# Values estimated by a neural network for known or invented materials

ML-r2SCAN gives InTa₅ in P4/mmm, #123 an Im ε_inter at ħω = 1.5 eV of 29.6.
ML-r2SCAN predicts that HfZnPt₂ in P4/mmm, #123 has an Im ε_inter at ħω = 1.5 eV of 22.0.
ML-r2SCAN gives OsMoNiFe₈Zn₂ in P2₁/m, #11 an Im ε_inter at ħω = 1.5 eV of 33.6.
ML-r2SCAN predicts that PdAgYBa in Amm2, #38 has an Im ε_inter at ħω = 1.5 eV of 15.0.
ML-r2SCAN gives Ni₈Al₄₀Zr₃Th in Cmcm, #63 an Im ε_inter at ħω = 1.5 eV of 42.7.
ML-r2SCAN gives BaCa3Si4Pd4 in Pmmn an Im ε_inter at ħω = 1.5 eV of 15.7.
ML-r2SCAN gives Ga₆RhCo₅ in Cmmm, #65 an Im ε_inter at ħω = 1.5 eV of 19.8.
ML-r2SCAN gives SnNi₆Ge in R3m, #160 an Im ε_inter at ħω = 1.5 eV of 31.6.
ML-r2SCAN gives Pt₃Cu₅MnEr in C2/m, #12 an Im ε_inter at ħω = 1.5 eV of 27.7.
ML-r2SCAN predicts that In₃IrNb₁₂ in P4₃32, #212 has an Im ε_inter at ħω = 1.5 eV of 42.3.
ML-r2SCAN gives Rh₅MnCu₄ in P4/mmm, #123 an Im ε_inter at ħω = 1.5 eV of 25.5.
ML-r2SCAN predicts that IrNiCuZn in F-43m has an Im ε_inter at ħω = 1.5 eV of 27.5.
ML-r2SCAN predicts that CuFe₂V₄ in R-3m, #166 has an Im ε_inter at ħω = 1.5 eV of 32.5.
ML-r2SCAN gives Pt₃Y₂Si in P2₁, #4 an Im ε_inter at ħω = 1.5 eV of 23.7.
ML-r2SCAN predicts that VCo₂Si₄Ir₁₁ in Pmmm, #47 has an Im ε_inter at ħω = 1.5 eV of 37.9.
ML-r2SCAN gives AlInCe in P-62m, #189 an Im ε_inter at ħω = 1.5 eV of 30.3.
ML-r2SCAN predicts that AuPd₂NiIn₅Al₅Zr₂ in I4mm, #107 has an Im ε_inter at ħω = 1.5 eV of 29.1.
ML-r2SCAN gives Pd₃Sr₃C in Pm, #6 an Im ε_inter at ħω = 1.5 eV of 12.6.
ML-r2SCAN gives Zr3GeN in Cmcm an Im ε_inter at ħω = 1.5 eV of 21.4.
ML-r2SCAN predicts that GaCr in R-3m, #166 has an Im ε_inter at ħω = 1.5 eV of 26.9.
ML-r2SCAN gives MnIn₂Ru₃ in P4/mmm, #123 an Im ε_inter at ħω = 1.5 eV of 19.5.
ML-r2SCAN predicts that SnFe₁₂Ti₃Sc₉Na₄ in P4/mmm, #123 has an Im ε_inter at ħω = 1.5 eV of 19.3.
ML-r2SCAN gives InGa9Ge2 in P4/mmm an Im ε_inter at ħω = 1.5 eV of 42.4.
ML-r2SCAN predicts that GaScO₂ in R-3m, #166 has an Im ε_inter at ħω = 1.5 eV of 6.06.